Properties predicted by machine learning for real and hypothetical materials (not calculations).

Formula, Space group, System, Functional, Remark, Result
AlSiCN, Pca21, at 300 K, ML-r2SCAN meta-GGA, -, lattice contribution to thermal conductivity in the isotopically pure limit 233 W/m·K
"SiBAlON glass (22.5 at.% Si, 10.8 at.% B, 8.3 at.% Al, 28 at.% O and 30.4 at.% N)", -, -, ML-r2SCAN+rVV10, a learned potential made the glass, ρ 2.64 g/cm³